CsTlCO3 (space group C2/m), Li at an interstitial site | an ML model of the study of a defect (r²SCAN, against HSE06's band edges, with one trapped carrier's self-interaction removed) (remark: further charges may be stable) | ΔEf of the defect at midgap under optimal growth conditions for its formation 0.82 eV
Hf2Zr3Ga2C3 (space group P-3m1) | ML-r2SCAN meta-GGA | predicted E_gap 0.00 eV
hexagonal AgCoO2(0001) with a cubic SrF2(111) overlayer | ML-r²SCAN+rVV10 with HSE06 band edges | hole barrier from the film into the substrate -4.98 eV
rhombohedral Ga2O3(10-11) with an orthorhombic AlGaN2(010) [wurtzite (10-10)] overlayer, coincidence cell 2 | ML-r²SCAN+rVV10 with HSE06 band edges | hole barrier from the film into the substrate 1.54 eV
V10ZnGe3O30 (space group Pnma) | ML-r2SCAN meta-GGA | high-frequency dielectric constant ε∞ 4.54
orthorhombic LaOS(201)/hexagonal WSe2(0001) stack | ML-r²SCAN+rVV10 (remark: this method failed a lab check) | interfacial work of separation 0.37 J m-2
CaSr2Se3 (space group Pmna) | ML-r2SCAN meta-GGA | ε_elec from r2SCAN 4.81
Ag2SnGeSe4 (space group Pmn21) | ML-r²SCAN+rVV10 (remark: without LO-TO splitting) | maximum zone-center phonon frequency (no LO-TO splitting) 264 cm^-1
anti-rutile-structured Ti2N(111) covered by Fe(110) | ML-r²SCAN+rVV10 (remark: this method failed a lab check) | interfacial work of separation 3.54 J m-2
cubic perovskite RbCaF3(100)/D03 Fe3Si(100) stack | ML-r²SCAN+rVV10 (remark: this method failed a lab check) | interfacial work of separation 1.00 J m-2
BePb/a-Al2O3 interface | ML-r2SCAN meta-GGA (remark: a learned potential made the glass) | ideal work of separation with unrelaxed surfaces 1.09 J m-2
Cu2CTe3 (space group P3121) | ML-r2SCAN meta-GGA | r2SCAN plasma frequency 1.73 eV
Cd2BeSnS4 (space group C2/m), Fe on Be's site, in the growth that favours it most | ML-r²SCAN with HSE06 band edges (remark: further charges may be stable) | E_form (EF at midgap) 0.15 eV
Ca2NbO2(SeO3)2Cl (space group P21), (001) surface, from the bulk band edges | ML-HSE06 hybrid DFT | ionisation energy 8.36 eV
Hf2TiIn (space group P4/mmm) | ML-r2SCAN meta-GGA | intrinsic resistivity at 300 K 60 μΩ-cm
ErZn12 on AlN(0001) | ML-r²SCAN with HSE06 band edges (remark: this method failed a lab check; 4f levels left out) | n-type Schottky barrier 2.46 eV